ML-r2SCAN+U+rVV10 predicts that neutral V$_{\mathrm{O}}$ in orthorhombic CdCl$_{2}$·H$_{2}$O (Pnma, #62) (oxygen-rich environment) has a formation energy of 3.69 eV.

ML-r2SCAN predicts that neutral V$_{\mathrm{Pd}}$ in orthorhombic palladium carbide (Pd$_{3}$C) (Pnma, #62) (palladium-rich environment) has a formation energy of 1.31 eV.

ML-r2SCAN predicts that neutral v$_{\mathrm{Sn}}$ in cubic V$_{6}$CoSn intermetallic (Pm$\bar{3}$, #200) (tin-rich environment) has a formation energy of 3.55 eV.

ML-r2SCAN gives neutral V$_{\mathrm{La}}$ in cubic La$_{5}$Zn$_{24}$ intermetallic (I$\bar{4}$3m, #217) (lanthanum-rich environment) a formation energy of 3.08 eV.

ML-r2SCAN predicts that neutral V$_{\mathrm{S}}$ in orthorhombic calcium rhodium sulfide (CaRhS$_{3}$) (Pnma, #62) (sulfur-rich environment) has a formation energy of 1.03 eV.

ML-r2SCAN predicts that neutral V$_{\mathrm{Ca}}$ in monoclinic As4 Ca3 Si2 (P2$_{1}$/c, #14) (calcium-rich environment) has a formation energy of 4.95 eV.

ML-r2SCAN gives neutral V$_{\mathrm{Ni}}$ in γ-Ni (nickel-rich environment) a formation energy of 1.62 eV.

ML-r2SCAN predicts that neutral V$_{\mathrm{O}}$ in monoclinic lithium lutetium hafnium oxide (Li$_{3}$LuHfO$_{5}$) (Cm, #8) (oxygen-rich environment) has a formation energy of 7.12 eV.

ML-r2SCAN predicts that neutral V$_{\mathrm{Ni}}$ in orthorhombic bismuth nickel oxide (Bi$_{2}$NiO$_{5}$) (P2$_{1}$2$_{1}$2$_{1}$, #19) (nickel-rich environment) has a formation energy of 3.53 eV.

ML-r2SCAN gives neutral V$_{\mathrm{Zr}}$ in orthorhombic magnesium zirconium oxide (MgZr$_{2}$O$_{5}$) (Cmcm, #63) (zirconium-rich environment) a formation energy of 15.39 eV.

ML-r2SCAN gives neutral V$_{\mathrm{N}}$ in orthorhombic yttrium tantalum nitride (Y$_{2}$Ta$_{7}$N$_{14}$) (Cmcm, #63) (nitrogen-rich environment) a formation energy of -0.37 eV.

ML-r2SCAN gives a neutral O vacancy in Na3TaO4 (P2/c) (O-rich) a formation energy of 6.54 eV.

ML-r2SCAN gives neutral V$_{\mathrm{C}}$ in orthorhombic zirconium iridium carbide (Zr$_{3}$IrC) (Cmcm, #63) (carbon-rich environment) a formation energy of 2.14 eV.

ML-r2SCAN gives neutral V$_{\mathrm{C}}$ in orthorhombic uranium hafnium carbide (UHf$_{2}$C$_{3}$) (Pnma, #62) (carbon-rich environment) a formation energy of 1.70 eV.

ML-r2SCAN gives a neutral Fe vacancy in Sr4FeTl3 (P4/mmm) (Fe-rich) a formation energy of -0.21 eV.

ML-r2SCAN predicts that a neutral Gd vacancy in Gd2CO5 (C2/c) (Gd-rich) has a formation energy of 13.71 eV.